Approximate values from a learned model for known or invented materials (not first-principles results).

- amorphous 36.8Ta₂O₅-61.1SiO₂-2.1Al₂O₃ (mol%): ML-DFT-r2SCAN (remark: a learned potential made the glass) energy of formation -2.94 eV/atom
- crystalline Lu electrode on a-Al₂O₃, with 7 O/nm² at the interface: ML-DFT-r2SCAN (remark: a learned potential made the glass; this method failed a lab check) effective work function 3.13 eV
- PdFe₂NiO₆ (space group R3, rhombohedral): ML-r²SCAN+U G 87 GPa
- AlIn₇P₈ (space group F-43m, cubic), nitrogen-for-phosphorus substitution, growth conditions giving the lowest defect formation energy: ML-r²SCAN+rVV10 with HSE06 band edges (remark: further charges may be stable) formation energy with the Fermi level at midgap 2.00 eV
- Sc₂BeSe₄ (space group Pnn2, orthorhombic), (010) surface: ML-r²SCAN+rVV10 ionisation energy 6.21 eV
- Bi₄AlTa₅Y₂O₂₃ (space group Imma, orthorhombic): ML-DFT-r2SCAN incompressibility 173 GPa
- Cu₄La₃Sb₄F₂ (space group I4/mmm, tetragonal): ML-DFT-r2SCAN G 34.4 GPa
- NiAl(110) on SiO2(101) (α-cristobalite structure): ML-r²SCAN+rVV10 with HSE06 band edges Schottky barrier to the conduction band 3.93 eV